Cu₂NiSiTe₂S₂ (space group C2)
functional: ML-r2SCAN meta-GGA
remark: without LO-TO splitting
ω_max(Γ): 450 cm^-1

GaAuRhGe (space group P31m)
functional: ML-r2SCAN meta-GGA
remark: without LO-TO splitting
ω_max(Γ): 236 cm^-1

Pb₂WO₃(IrO₃) (space group R3)
functional: ML-HSE06 hybrid DFT
remark: without LO-TO splitting
ω_max(Γ): 832 cm^-1

Co2UO6 (space group P-31m)
functional: ML-r²SCAN+U
remark: without LO-TO splitting
ω_max(Γ): 743 cm^-1

Zr3AsC2 (space group P63/mmc)
functional: ML-r2SCAN meta-GGA
remark: without LO-TO splitting
ω_max(Γ): 592 cm^-1

Mn₃Co₂Si₃ (space group P6₃/mcm)
functional: ML-r2SCAN meta-GGA
remark: without LO-TO splitting
ω_max(Γ): 448 cm^-1

Ba₉SrCa₂ (space group P4/mmm)
functional: ML-r2SCAN meta-GGA
remark: without LO-TO splitting
ω_max(Γ): 140 cm^-1

NaEuCuBP₄O₁₅ (space group P-1)
functional: ML-r2SCAN meta-GGA
remark: without LO-TO splitting
ω_max(Γ): 1284 cm^-1

MgCd2S3 (space group Cmc21)
functional: ML-r²SCANh
remark: without LO-TO splitting
ω_max(Γ): 344 cm^-1

Rb₂Mo₂O₇ (space group Ama2)
functional: ML-r2SCAN meta-GGA
remark: without LO-TO splitting
ω_max(Γ): 949 cm^-1

GdBO₃ (space group Cmcm)
functional: ML-r2SCAN meta-GGA
remark: without LO-TO splitting
ω_max(Γ): 1209 cm^-1

Ra₂LuNbO₆ (space group R-3m)
functional: ML-PBE0
remark: without LO-TO splitting
ω_max(Γ): 813 cm^-1

LaFe₃(BO₃)₄ (space group R32)
functional: ML-r²SCAN+U
remark: without LO-TO splitting
ω_max(Γ): 1305 cm^-1

Cu₂SnSe₂Te (space group Cmc2₁)
functional: ML-r²SCAN+rVV10
remark: without LO-TO splitting
ω_max(Γ): 226 cm^-1

SrAgNiCl₆ (space group P2₁/c)
functional: ML-r²SCAN+U
remark: without LO-TO splitting
ω_max(Γ): 300 cm^-1

BaYFe4O7 (space group P21)
functional: ML-r²SCAN+U
remark: without LO-TO splitting
ω_max(Γ): 675 cm^-1

Hf₆Ni₁₆Ge₇ (space group Fm-3m)
functional: ML-r2SCAN meta-GGA
remark: without LO-TO splitting
ω_max(Γ): 316 cm^-1

Mg₂V₂O₅(SO₃)₂ (space group P2₁/m)
functional: ML-r²SCAN+U
remark: without LO-TO splitting
ω_max(Γ): 1177 cm^-1

BaGd2TiNi3O9 (space group C2/c)
functional: ML-r2SCAN meta-GGA
remark: without LO-TO splitting
ω_max(Γ): 720 cm^-1

Ba5MnP4 (space group Cm)
functional: ML-r2SCAN meta-GGA
remark: without LO-TO splitting
ω_max(Γ): 275 cm^-1

stranskiite (CuZn₂(AsO₄)₂)
functional: ML-r²SCAN+U
remark: without LO-TO splitting
ω_max(Γ): 876 cm^-1

MnIn₂Mo₄Se₁₄ (space group P2₁/c)
functional: ML-r²SCAN+rVV10
remark: without LO-TO splitting
ω_max(Γ): 330 cm^-1

HgSn₃Se₄ (space group Cmmm)
functional: ML-r²SCAN+rVV10
remark: without LO-TO splitting
ω_max(Γ): 146 cm^-1

Sc₃SnCo (space group Pm-3m)
functional: ML-r2SCAN meta-GGA
remark: without LO-TO splitting
ω_max(Γ): 276 cm^-1